According to ML-r2SCAN+U, BaNiCo2F8 (P-1) (at T = 300 K) has an isotopically pure lattice thermal conductivity of 1.6 W/(m K).
At the ML-r2SCAN level, Bi3EuO6 (Ia-3) (temperature: 300) shows a mean lattice thermal conductivity with one isotope of each element at 300 K by the Boltzmann equation in r2SCAN of 2.0 W/(m K).